Output of a DFT surrogate:

Crystal & Symmetry & System & Method & Remark & Result \\
\hline
Ce3Sc12Zn3Fe4Pt2 & P-6m2 & - & ML-r²SCAN & - & spin polarisation P(E_F) -5 % \\
Cs4PbBr6 & R-3c & - & ML-HSE & - & estimated direct band gap with SOC 4.0 eV \\
amorphous Ta61Mn29Si10 oxide & - & - & ML-r2SCAN+rVV10 & a learned potential made the glass & mean cation coordination number 5.2 \\
BaLa2O4 & Fd-3m & substitutional At on the O site, in the growth that favours it most & ML-r2SCAN with HSE06 band edges & further charges may be stable & formation energy at the VBM for charge state +1 -1.2 eV \\